Learned estimates of DFT results for materials that may not exist (not first-principles results).

Task: estimate the ML-r2SCAN+rVV10 result for cubic CdS (111)A deposited on orthorhombic InPO4 (001) (remark: this method failed a lab check).
Answer: ideal work of separation (W_sep) 1.31 J/m^2

Task: estimate the ML-r2SCAN+rVV10 result for P41212 SiO2(001) on P-6m2 GaSe(0001) (remark: this method failed a lab check).
Answer: ideal work of separation (W_sep) 0.47 J/m^2

Q: What does ML-r2SCAN+rVV10 give for scheelite-type SrZnF4 (001) deposited on TiO2 (101) [I4_1/amd] (remark: this method failed a lab check)?
A: The ideal work of separation (W_sep) is 0.97 J/m^2.

Task: estimate the ML-r2SCAN+rVV10 result for tetragonal ZrSiS (001) deposited on hexagonal PtSn (10-10) (remark: this method failed a lab check).
Answer: ideal work of separation (W_sep) 0.56 J/m^2

Task: estimate the ML-r2SCAN+rVV10 result for cubic Sc4C3 (110) deposited on orthorhombic Ag2BaSnSe4 (100), fit 2 (remark: this method failed a lab check).
Answer: ideal work of separation (W_sep) 1.95 J/m^2

Q: What does ML-r2SCAN+rVV10 give for monoclinic Ba3As14 (010) deposited on C15 ScNi2 (110) (remark: this method failed a lab check)?
A: The ideal work of separation (W_sep) is 2.75 J/m^2.

Task: estimate the ML-r2SCAN+rVV10 result for hexagonal MnTe (0001) deposited on bcc W (111) (remark: this method failed a lab check).
Answer: ideal work of separation (W_sep) 2.29 J/m^2

Q: What does ML-r2SCAN+rVV10 give for rock-salt NaH (100) deposited on tetragonal BiOBr (001) (remark: this method failed a lab check)?
A: The ideal work of separation (W_sep) is 0.18 J/m^2.